Estimates from a network trained on simulations for possibly hypothetical materials (not first-principles results).

Cu(111) coating on YF3(111) (β-YF3 structure) by ML-r2SCAN+rVV10 with HSE06 band edges => n-type Schottky barrier 4.3 eV
Ti(0001) coating on LiCl(001) (rock salt structure) by ML-r2SCAN+rVV10 with HSE06 band edges => n-type Schottky barrier 2.5 eV
Cu(001) coating on YTaO4(010) (M′-fergusonite structure) by ML-r2SCAN+rVV10 with HSE06 band edges => n-type Schottky barrier 1.0 eV
Rh(111) coating on SnO(001) (litharge structure) by ML-r2SCAN+rVV10 with HSE06 band edges => n-type Schottky barrier -0.1 eV
Cd(0001) coating on HfO2(101) (tetragonal zirconia structure) by ML-r2SCAN+rVV10 with HSE06 band edges => n-type Schottky barrier 1.8 eV
Nb(110) on Zr-ended SrZrO3(101) (orthorhombic perovskite structure) by ML-r2SCAN+rVV10 with HSE06 band edges => n-type Schottky barrier 1.4 eV
Ir(001) coating on GaN(11−20) (wurtzite structure) by ML-r2SCAN+rVV10 with HSE06 band edges => n-type Schottky barrier 1.5 eV
Ir(001) coating on InTaO4(010) (wolframite structure) by ML-r2SCAN+rVV10 with HSE06 band edges => n-type Schottky barrier 2.0 eV
Os(0001) coating on AlN(11−20) (wurtzite structure) by ML-r2SCAN+rVV10 with HSE06 band edges => n-type Schottky barrier 3.2 eV
Ir(001) coating on MgTiO3(10−14) (ilmenite structure) by ML-r2SCAN+rVV10 with HSE06 band edges => n-type Schottky barrier 1.7 eV
Au(001) coating on Ti-terminated CaTiO3(010) (orthorhombic perovskite structure) by ML-r2SCAN+rVV10 with HSE06 band edges => n-type Schottky barrier 0.9 eV
W(110) coating on NaTaO3(001) (orthorhombic perovskite structure) by ML-r2SCAN+rVV10 with HSE06 band edges => n-type Schottky barrier 0.2 eV
Pd(111) coating on WO3(001) (monoclinic tungsten trioxide structure) by ML-r2SCAN+rVV10 with HSE06 band edges => n-type Schottky barrier 0.4 eV
Ir(001) coating on CaWO4(001) (scheelite structure) by ML-r2SCAN+rVV10 with HSE06 band edges => n-type Schottky barrier 1.8 eV
Al3Sc(111) coating on MgF2(101) (rutile structure) by ML-r2SCAN+rVV10 with HSE06 band edges => n-type Schottky barrier 2.7 eV
CuAu(101) on BaWO4(101) (scheelite structure) by ML-r2SCAN+rVV10 with HSE06 band edges => n-type Schottky barrier 3.1 eV
V(110) coating on Y2O3(110) (bixbyite structure) by ML-r2SCAN+rVV10 with HSE06 band edges => n-type Schottky barrier 1.3 eV
Zn(0001) on PbF2(110) (fluorite structure) by ML-r2SCAN+rVV10 with HSE06 band edges => n-type Schottky barrier 2.1 eV
Ca(111) coating on SiO2(0001) (quartz structure) by ML-r2SCAN+rVV10 with HSE06 band edges => n-type Schottky barrier 1.0 eV
Ru(0001) coating on CaMoO4(112) (scheelite structure) by ML-r2SCAN+rVV10 with HSE06 band edges => n-type Schottky barrier 0.8 eV
Ru(0001) coating on SiO2(110) (rutile structure) by ML-r2SCAN+rVV10 with HSE06 band edges => n-type Schottky barrier 3.8 eV
Li(110) coating on MgO(001) (rock salt structure) by ML-r2SCAN+rVV10 with HSE06 band edges => n-type Schottky barrier 2.0 eV
Ag(111) coating on BaO(110) (rock salt structure) by ML-r2SCAN+rVV10 with HSE06 band edges => n-type Schottky barrier 1.3 eV
CuAu(101) coating on Zr-terminated CaZrO3(010) (orthorhombic perovskite structure) by ML-r2SCAN+rVV10 with HSE06 band edges => n-type Schottky barrier 2.5 eV
NiAl(110) coating on MgTiO3(10−14) (ilmenite structure) by ML-r2SCAN+rVV10 with HSE06 band edges => n-type Schottky barrier 1.0 eV
Li(110) coating on Mg2SiO4(100) (olivine structure) by ML-r2SCAN+rVV10 with HSE06 band edges => n-type Schottky barrier 1.6 eV
Pt3Sn(111) coating on BaF2(111) (fluorite structure) by ML-r2SCAN+rVV10 with HSE06 band edges => n-type Schottky barrier 4.0 eV
AgMg(110) coating on MoO3(100) (molybdite structure) by ML-r2SCAN+rVV10 with HSE06 band edges => n-type Schottky barrier 0.4 eV
Ru(0001) on KBr(110) (rock salt structure) by ML-r2SCAN+rVV10 with HSE06 band edges => n-type Schottky barrier 2.1 eV
Al3Sc(111) coating on La2O3(0001) (A-type sesquioxide structure) by ML-r2SCAN+rVV10 with HSE06 band edges => n-type Schottky barrier 1.5 eV
NiAl(110) coating on CdF2(111) (fluorite structure) by ML-r2SCAN+rVV10 with HSE06 band edges => n-type Schottky barrier 0.2 eV
Fe(110) coating on Mg-terminated KMgF3(001) (cubic perovskite structure) by ML-r2SCAN+rVV10 with HSE06 band edges => n-type Schottky barrier 4.2 eV